Ga2SiTe5 in P42/m, (100) surface by ML-r2SCAN+rVV10 -> surface energy σ 0.2 J/m2
Be₂GaSbTe₂ in P3m1, trigonal, (011̄3) surface plane by ML-r2SCAN+rVV10 -> surface energy σ 0.7 J/m2
MgBr2·6H2O in P321, (01-11) surface by ML-r2SCAN+rVV10 -> surface energy σ 0.3 J/m2
Na₂AlNbO₅ in Cc, monoclinic, (112) surface plane by ML-DFT-r2SCAN -> surface energy σ 1.1 J/m2
Ta10NSb5 in I422, (211) surface by ML-DFT-r2SCAN -> surface energy σ 1.4 J/m2
GeAlO4 in I41md, (112) surface by ML-DFT-r2SCAN -> surface energy σ 1.1 J/m2
Mg₃O in R3̄m, rhombohedral, (101̄7) surface plane by ML-DFT-r2SCAN -> surface energy σ 0.7 J/m2
Ni₂In₃Sn in Fmm2, orthorhombic, (110) surface plane by ML-DFT-r2SCAN -> surface energy σ 0.8 J/m2
Sr₄Ce₃Ti₃O₁₆ in C2, monoclinic, (101̄) surface plane by ML-DFT-r2SCAN -> surface energy σ 1.1 J/m2
Mg₈Ir₂Ag in C2/m, monoclinic, (100) surface plane by ML-DFT-r2SCAN -> surface energy σ 0.9 J/m2
InAl₃Sb₄ in Pmn2₁, orthorhombic, (110) surface plane by ML-DFT-r2SCAN -> surface energy σ 0.5 J/m2
Sc₃BiS₆ in P2₁/m, monoclinic, (001) surface plane by ML-DFT-r2SCAN -> surface energy σ 0.5 J/m2
Mg3CdTe4 in P-43m, (100) surface by ML-r2SCAN+rVV10 -> surface energy σ 0.6 J/m2
C₁₂H₁₈N₄Se₂ in C2/c, monoclinic, (421̄) surface plane by ML-r2SCAN+rVV10 -> surface energy σ 0.1 J/m2
Cu₂MgIn₂S₅ in I4̄2d, tetragonal, (101) surface plane by ML-DFT-r2SCAN -> surface energy σ 0.6 J/m2
Ag₁₆Mg₇CaGe₈O₃₂ in I4̄, tetragonal, (112) surface plane by ML-DFT-r2SCAN -> surface energy σ 0.9 J/m2